Formula & Symmetry & System & Functional & Remark & Result \\
\hline
Li3Fe2In3 & R3m & (32-51) surface & ML-r2SCAN+rVV10 & - & work function 3.6 eV \\
NiGa2 & No. 71 & - & ML-r²SCAN & - & energy of formation -0.3 eV per atom \\
a-GeO2-BaO-SiO2-TiO2 (molar ratio 48:24:20:8) & - & - & ML-r2SCAN+rVV10 & a learned potential made the glass & Young's modulus 55 GPa \\
Gd3Mg8Zr3Ge8 & P21 & - & ML-r²SCAN & - & plasma frequency 1.8 eV \\
Sc3Ir4Sn & P4/mmm & (112) surface & ML-LDA & - & surface energy 1.8 J/m² \\
Sn8Se7S & No. 216 & S_Sn & ML-r2SCAN with HSE06 band edges & further charges may be stable & transition level above valence band (+1/0) 0.0 eV \\
Au3Bi2Se & No. 164 & - & ML-r²SCAN & - & plasma energy in r2SCAN 5.7 eV \\
Cu2TiAl & No. 31 & (100) surface & ML-r²SCAN & - & adsorption energy of S by r2SCAN -2.9 eV \\
CsSc2Cu5TeSe5 & No. 51 & - & ML-HSE & - & electronic permittivity 7.6 \\
Cs2MgGeS4 & No. 70 & - & ML-r2SCAN+rVV10 & - & shear modulus 7 GPa \\
Ag2P4O11 & No. 9 & - & ML-r²SCAN & - & static permittivity 7 \\
NiRu & No. 221 & - & ML-r²SCAN & - & resistivity at 300 K 11 μΩ cm \\
Sr3Ca3Ga4 & No. 139 & (112) surface & ML-r²SCAN & - & adsorption energy of F by r2SCAN -3.1 eV \\
La0.5Bi0.5InO3/Ba0.5Ca0.5SnO3 on BaZr0.75Sn0.25O3(001) & - & - & an ML model of a dielectric-dependent hybrid + spin-orbit coupling & this method failed a lab check & hole barrier from the first layer into the second 1.2 eV \\
Mg48Al4Zn3Ag9 & No. 157 & - & ML-r²SCAN & - & plasma frequency 4.3 eV \\
Sr5OSe4 & No. 79 & - & ML-r2SCAN and r2SCAN+rVV10 & - & static permittivity 13 \\